All results below come from a machine-learned surrogate that estimates what the named method would give; none is a calculation or measurement. Some random noise has been added.

Next is interstitial Cl adjacent to one Sr atom in place of a host Ti atom in anatase TiO2, where ML-HSE06 puts the binding energy (energy released when two neutral defects form a neutral pair) at 1.30 eV.
ML-HSE06 | N at a site normally held by Ge and one In atom in place of a host Si atom in adjacent positions in the SiGe, ordered as zinc blende (the real alloy is random) lattice | binding energy (drop in energy from two distant neutral defects to one neutral pair) | 2.44 eV
Estimated relaxed work of separation (impurity left on the energetically preferred surface) for the Au(001)/rutile-type IrO2(110) interface after the addition of 0.89 ML of B (remark: not checked against measurements) (ML-r2SCAN): 1.8 J/m².
With ML-HSE06, the defect-pair binding energy for a defect pair in cubic BN with one Zn atom in an interstitial position next to interstitial Pt (remark: all defects neutral) is 2.0 eV.
The table lists the ML-HSE06 neutral complex binding energy for an extra Ta atom between lattice sites and the Mn_i defect in adjacent positions in the Ge (Fd-3m) lattice as about 2.4 eV.
This section concerns substitutional Be on the Si site at the plane of contact between Zr5Si3 (Mn5Si3 type) and Si(111) (remark: an idealized interface), whose dopant segregation energy in ML-r2SCAN is -1.5 eV.
In the case of one Cu atom in an interstitial position at the Si(001) face beneath a layer of Co (remark: an idealized interface), the bulk-to-interface transfer energy (dopant energy at the best interface site minus that in the semiconductor) from ML-r2SCAN is -1.08 eV.
What does ML-HSE06 give for the pair binding strength (energy by which the neutral pair lies below its separate neutral constituents) of an extra Co atom between lattice sites immediately neighbouring the Zr interstitial in bulk 2H-WSe2? 1.3 eV.
In this work, the segregation energy per dopant atom for the Re/Si(001) heterointerface hosting an interstitial Cu atom (remark: an idealized interface) at the ML-r2SCAN level is -2.1 eV.
In the ML-HSE06 description of the B_Ge substitutional defect and the Cr interstitial side by side in GeO2 (P3121) (remark: all defects neutral), the pairwise binding energy is 5.51 eV.
If ML-HSE06 is used for the first-neighbour pair formed by Li substituting for Ge and Pt occupying one Ge site in SiGe (F-43m), the resulting pair stabilization energy (energy saved by combining two neutral defects into a neutral complex) is 0.4 eV.
We consider substitutional Al in the interfacial region of ZrSi/Ge(110) (remark: an idealized interface), for which the ML-r2SCAN interface segregation energy (referenced to the dopant inside the semiconductor, negative if the best interface site attracts it) is about -0.72 eV.
